Compound, Symmetry, Functional, Electron effective mass [m₀]
Cs3LiCuAgH6, P63/m, ML-r2SCAN, 0.71